compound & method & remark & formation energy [eV/atom] \\
\hline
melt-quenched amorphous Si13.5La12.8Ti9.2O64.5 & ML-r²SCAN & a learned potential made the glass & -3.3 \\
melt-quenched amorphous Sr–Te–O–N (25.6 at.% Sr, 17.8 at.% Te, 47.6 at.% O and 9.1 at.% N) & ML-r²SCAN & a learned potential made the glass & -2.1 \\
melt-quenched amorphous AsTeSe (atomic ratio As:Te:Se = 18:55:27) & ML-r2SCAN+D3 & a learned potential made the glass & 0.1 \\
melt-quenched amorphous AsS (atomic ratio As:S = 13:87) & ML-r2SCAN+D3 & a learned potential made the glass & 0.0 \\